Y$_2$MnNi$_9$ intermetallic in P4/mmm, tetragonal; ML-DFT-r2SCAN; predicted electronic band gap: 0.0 eV
Al$_4$Hf$_6$Ga$_2$N$_5$ (aluminum hafnium gallium nitride) in C2/m, monoclinic, (001)-oriented surface; ML-DFT-PBEsol; work function φ: 4.2 eV